Rough figures, taken from calculations and perturbed at random

Calculations on Sc at a site normally held by Zr as a nearest neighbour of La occupying one Zr site in monoclinic ZrO2 with approximate HSE06 yield a binding energy when E_F lies at mid-gap of -0.1 eV. Calculations on S substituting for C beside As in place of one Si atom in 4H-SiC with approximate HSE06 yield a binding energy of the pair in charge state +3 of -1.42 eV. Calculations on the Te_Si-Te_Si complex in diamond cubic Si with approximate HSE06 yield a transition level for +2/+1 relative to the VBM of 0.46 eV. Calculations on F on O's site next to Ti on Hf's site in o-HfO2 (Pca21) with approximate HSE06 yield a CBM-referenced depth of ε(+1/0) of 2.55 eV. With approximate HSE06, we obtain for Hf on Ga's site next to Mg on Ga's site in β-Ga2O3 a binding energy (positive if they attract) (between neutral defects) of 3.73 eV. With approximate HSE06, we obtain for the first-neighbour pair formed by Ca at a site normally held by Al and the N-on-O substitution in sapphire (Al2O3) (remark: Ca_Al–N_O(+4) can rearrange into a lower defect; Ca_Al–N_O(+4) may not be converged; the host may rearrange around Ca_Al–N_O(+2); the host may rearrange around Ca_Al–N_O(+4)) an energy of the +4/+2 transition above the valence band top of 0.66 eV. With approximate HSE06, we obtain for a complex of Fe replacing a Ga atom and a S_N substitution in wurtzite GaN (P63mc) a binding energy evaluated at the valence band's top of 0.33 eV. Calculations on interstitial Mn diffusion in SiGe (F-43m) (ordered zinc-blende, charge +1, unpaired electrons: 4) with approximate r2SCAN yield an energy barrier for diffusion (excluding formation) (in all three dimensions) of 0.66 eV. Calculations on Sn at a Si site paired with a F_i interstitial in α-quartz SiO2 with approximate HSE06 (remark: Sn_Si–F_i can rearrange into a lower defect; F_i can rearrange into a lower defect) yield an equilibrium binding energy at the conduction band's bottom of -0.92 eV. Calculations on Re substituting for W next to the Se vacancy in bulk 2H-WSe2 with approximate HSE06 (remark: the donor level of Re_W is probably too deep) yield an energy gain upon Re_W(0) + v_Se(0) → Re_W–v_Se(0) of 0.76 eV. With approximate HSE06, we obtain for one C atom in place of a host Si atom and H at an interstitial site on neighbouring sites in beta-Si3N4 (P63/m) a binding energy (positive if they attract) (C_Si(0) + H_i(-1) → C_Si–H_i(-1)) of 2.06 eV. With approximate HSE06, we obtain for substitutional Ge on the Al sublattice paired with Zr at an Al site in wurtzite AlN (remark: the host may rearrange around Ge_Al–Zr_Al(-2)) a fixed-charge binding energy for Ge_Al(-1) + Zr_Al(-1) → Ge_Al–Zr_Al(-2) of 1.57 eV. Calculations on a complex of a vacancy left by a missing Be atom and B on the Be sublattice at nearest-neighbour separation in wurtzite BeO with approximate HSE06 yield a binding energy (positive if they attract) (B_Be(+1) + v_Be(-2) → B_Be–v_Be(-1)) of 1.68 eV. Calculations on one Si atom in place of a host Al atom paired with a vacancy left by a missing O atom at nearest-neighbour distance in rhombohedral LaAlO3 with approximate HSE06 yield a binding energy with the Fermi level at mid-gap of 0.04 eV. With approximate HSE06, we obtain for Al on Y's site next to interstitial O in bixbyite Y2O3 a binding energy associated with Al_Y(0) + O_i(0) → Al_Y–O_i(0) of 0.84 eV.